Sb2Te3 monolayer on a Mg(0001) electrode by ML-r²SCAN+rVV10 => work per unit area to rigidly separate the interface 0.8 J/m^2
phosphorene monolayer on a NbS2 electrode by ML-r²SCAN+rVV10 => work per unit area to rigidly separate the interface 0.4 J/m^2
SnS2 monolayer on a WSi2(110) electrode by ML-r²SCAN+rVV10 => work per unit area to rigidly separate the interface 3.2 J/m^2
monolayer SnO on PtTe by ML-r²SCAN+rVV10 => work per unit area to rigidly separate the interface 0.3 J/m^2
monolayer InSe on ZrSiS by ML-r²SCAN+rVV10 => work per unit area to rigidly separate the interface 0.3 J/m^2
GeSe monolayer on a graphite electrode by ML-r²SCAN+rVV10 => work per unit area to rigidly separate the interface 0.4 J/m^2
GaSe monolayer on a TiN(100) electrode by ML-r²SCAN+rVV10 => work per unit area to rigidly separate the interface 0.6 J/m^2
monolayer TiS3 on RhTe2 by ML-r²SCAN+rVV10 => work per unit area to rigidly separate the interface 0.3 J/m^2